At the ML-r²SCAN level, Nb₃Re₃Ir₃W₅ in R3̄m shows a plasmonic figure of merit −ε′/ε″ at 633 nm of 0.01.
At the ML-r²SCAN level, Mg₃MnGa₆Ag₁₅ in R3m shows a plasmonic figure of merit −ε′/ε″ at 633 nm of 0.98.
According to ML-r²SCAN, Ca7Sc4Zn14Cu3 in Fmmm has a plasmonic figure of merit −ε′/ε″ at 633 nm of 0.73.
At the ML-r²SCAN level, DyMg₄ScGa in Fmmm shows a plasmonic figure of merit −ε′/ε″ at 633 nm of 0.34.
According to ML-r²SCAN, Ta₇Nb₆Ge₉Pd₄Pt₃ in P31m has a plasmonic figure of merit −ε′/ε″ at 633 nm of 0.00.
According to ML-r²SCAN, CaMg4Si3 in P4/mmm has a plasmonic figure of merit −ε′/ε″ at 633 nm of 0.02.
According to ML-r²SCAN, SmMgGa₄ in Immm has a plasmonic figure of merit −ε′/ε″ at 633 nm of 0.06.
According to ML-r²SCAN, Mg7NiAg4Bi in P4/mmm has a plasmonic figure of merit −ε′/ε″ at 633 nm of 1.01.
At the ML-r²SCAN level, YZr₂MgAl₄ in R3̄m shows a plasmonic figure of merit −ε′/ε″ at 633 nm of 0.02.
According to ML-r²SCAN, MgTiPd₄Zn₂ in Pmmm has a plasmonic figure of merit −ε′/ε″ at 633 nm of 0.11.
According to ML-r²SCAN, O₂Mn₃PdGe₄ in P4̄m2 has a plasmonic figure of merit −ε′/ε″ at 633 nm of 0.11.
According to ML-r²SCAN, Y₄ZnIn₃ in I4/mmm has a plasmonic figure of merit −ε′/ε″ at 633 nm of 0.05.
According to ML-r²SCAN, Hf₈Mg₆InSb in P3 has a plasmonic figure of merit −ε′/ε″ at 633 nm of 0.07.
At the ML-r²SCAN level, Mn3In12CuPd4 in R-3 shows a plasmonic figure of merit −ε′/ε″ at 633 nm of 0.42.
At the ML-r²SCAN level, La₂Ga₃NiAl₄ in P4̄m2 shows a plasmonic figure of merit −ε′/ε″ at 633 nm of 0.08.
At the ML-r²SCAN level, TiMoB₄ in I4̄m2 shows a plasmonic figure of merit −ε′/ε″ at 633 nm of 0.47.